LuVO4 (I41/amd), Mg on Lu's site
functional: ML-HSE06
remark: further charges may be stable
transition level above valence band (0/-1): 0.69 eV

kesterite-type copper zinc tin sulphide, Al_{Sn} defect
functional: ML-HSE06
remark: further charges may be stable
transition level above valence band (0/-1): 0.06 eV

AgCrTiS4 (Cm), Ir on Cr's site
functional: ML-HSE06
remark: further charges may be stable
transition level above valence band (0/-1): 0.76 eV

Y2TeSe2 (Immm), N on Se's site
functional: ML-HSE06
remark: further charges may be stable
transition level above valence band (0/-1): 0.10 eV

copper zinc indium sulfide (CuZn₂InS₄) (No. 121), Li_{Zn} defect
functional: ML-r2SCAN with HSE06 band edges
remark: further charges may be stable
transition level above valence band (0/-1): 0.18 eV

MgCd₂PI₃ (No. 6), Mg_{I} defect
functional: ML-DD-RSH-CAM
remark: further charges may be stable
transition level above valence band (0/-1): 2.49 eV

BaB₃N₄H (No. 62), Be_{B} defect
functional: ML-r2SCAN with HSE06 band edges
remark: further charges may be stable
transition level above valence band (0/-1): 0.92 eV

copper zinc aluminum telluride (CuZn₂AlTe₄) (No. 121), Li_{Zn} defect
functional: ML-r2SCAN+rVV10 with HSE06 band edges
remark: further charges may be stable
transition level above valence band (0/-1): 0.05 eV

Ga₃O₄Br (No. 63), Br_{O} defect
functional: ML-HSE06
remark: further charges may be stable
transition level above valence band (0/-1): 3.73 eV

ordered GeSe₀.₇₅Te₀.₂₅ (No. 2), Vac_{Se} defect
functional: ML-HSE06
remark: further charges may be stable
transition level above valence band (0/-1): 0.62 eV

NbS3 (P-1), P on S's site
functional: ML-r2SCAN+rVV10 with HSE06 band edges
remark: further charges may be stable
transition level above valence band (0/-1): 0.91 eV

digallium trisulfide (No. 36), Vac_{S} defect
functional: ML-r2SCAN+rVV10 with HSE06 band edges
remark: further charges may be stable
transition level above valence band (0/-1): 2.33 eV